Q: What does ML-r2SCAN give for Y5Be3Zn3P9 in P-3m1, trigonal?
A: The enthalpy of formation is -1.1 eV per atom.

Task: estimate the ML-r2SCAN+rVV10 result for monolayer MoSi2N4 contacted by TaS2.
Answer: unrelaxed interfacial cleavage energy 0.3 J m⁻²

Task: estimate the ML-r2SCAN result for the Be2VN3(110) surface in C2/c, monoclinic (from the bulk band edges).
Answer: valence band maximum below the vacuum level 5.5 eV

Task: estimate the ML-r2SCAN result for the ScGeO3Cl(001) surface in C2/m, monoclinic.
Answer: specific surface energy 0.2 J m⁻²

Q: What does ML-r2SCAN give for the Zn3WO6(010) surface in C2/c, monoclinic?
A: The valence band maximum below the vacuum level is 6.8 eV.

Q: What does an ML model of a dielectric-dependent hybrid+SOC give for KTaO3/LaAlxY1−xO3 (x = 0.75), (001) orientation, at the in-plane lattice constant of PbGeO3 (remark: this method failed a lab check)?
A: The valence band offset ΔEv (positive if lower in LaAl0.75Y0.25O3) is -0.2 eV.

Q: What does ML-r2SCAN+rVV10 with HSE06 band edges give for monolayer ZrS2 contacted by ZrSiTe (remark: this method failed a lab check)?
A: The n-SBH is 0.3 eV.

Q: What does ML-r2SCAN+rVV10 give for Y3Ti4S7 in P-6, hexagonal?
A: The bulk elastic modulus is 113 GPa.

Q: What does ML-r2SCAN give for Co2Re18As4P39 in R-3, rhombohedral?
A: The enthalpy of formation is -0.4 eV per atom.

Q: What does ML-r2SCAN give for the Mg_Si + Si_Mg antisite pair in magnesium metasilicate in Pbca, orthorhombic (charge: 0)?
A: The formation energy of a pair of neighbouring anti-site defects is 3.3 eV.

Q: What does ML-r2SCAN+rVV10 give for NaTlCd2Te4 in I-42m, tetragonal?
A: The electron effective mass is 0.12 mₑ.

Task: estimate the ML-r2SCAN+U result for Cu12Mo3O16(SO4)5 in Pm, monoclinic.
Answer: bulk elastic modulus 71 GPa

Task: estimate the ML-r2SCAN+rVV10 with HSE06 band edges result for NaF (100) grown on InI (010).
Answer: valence band offset ΔEv (positive if lower in InI) -4.2 eV

Task: estimate the ML-r2SCAN result for Bi14WO24 in I4/m, tetragonal.
Answer: shear modulus G 29 GPa

Task: estimate the ML-r2SCAN result for KInMo2O8 in Pnma, orthorhombic (remark: without LO-TO splitting).
Answer: ω_max(Γ) 999 cm^-1

Q: What does ML-HSE06+SOC give for In0.4375Ga0.5625As0.1875P0.8125/Zn0.8125Mg0.1875S0.1875Se0.8125 on InP(001) (remark: this method failed a lab check)?
A: The conduction band offset ΔEc (positive if lower in In0.4375Ga0.5625As0.1875P0.8125) is 0.3 eV.